Output of a DFT surrogate for real and hypothetical materials:

| compound | functional | remark | electron barrier [eV] |
|---|---|---|---|
| trigonal TiTe2(0001)/rhombohedral SrZrN2(10-14) stack | ML-r2SCAN+rVV10 with HSE06 band edges | this method failed a lab check | 0.8 |